Surrogate-model predictions (not first-principles results)

## α-Ge3N4 (10-10)/β-K2SO4 (001)
ML-r2SCAN+rVV10 results
remark: this method failed a lab check
work of separation: 0.98 J/m²

## SiO2 with a Co3Rh metal gate
ML-DFT-r2SCAN results
remark: a learned potential made the glass; this method failed a lab check
effective work function: 4.36 eV

## single-layer h-BN on a Ti2CCl2 electrode
ML-r2SCAN+rVV10 with HSE06 band edges results
remark: this method failed a lab check
electron barrier: 3.68 eV

## CaCdGe2As4 [C2/c]
ML-r2SCANh results
static dielectric constant: 19.2

## SiO2 with a crystalline Sn3Tc metal gate
ML-DFT-r2SCAN results
remark: a learned potential made the glass; this method failed a lab check
effective work function: 4.20 eV

## half-Heusler VFeSb (110)/cubic Si (110)
ML-r2SCAN+rVV10 results
remark: this method failed a lab check
work of separation: 3.22 J/m²

## ZrO2 with an InPb metal gate
ML-DFT-r2SCAN results
remark: a learned potential made the glass
unrelaxed work of separation: 0.30 J/m²

## CdLaAgTe3 [P21/m], silver vacancy
ML-DFT-HSE06 results
remark: further charges may be stable
transition level above valence band (0/-1): 0.01 eV

## Al0.25Ga0.75Sb/AlSb heterojunction (substrate: InAs0.9375Sb0.0625(001))
ML-HSE06+SOC results
remark: this method failed a lab check
hole barrier from the first layer into the second: 0.34 eV

## a-Hf0.55B0.24Ca0.14Si0.07O1.74
ML-r2SCAN+rVV10 results
remark: a learned potential made the glass
Young's modulus: 107 GPa

## Li3PdCr3 [P63/m], (11-20) surface
ML-DFT-r2SCAN results
surface energy: 0.94 J/m2

## Ca2TeCl2 [P-3m1]
ML-DFT-HSE06 results
predicted band gap: 3.54 eV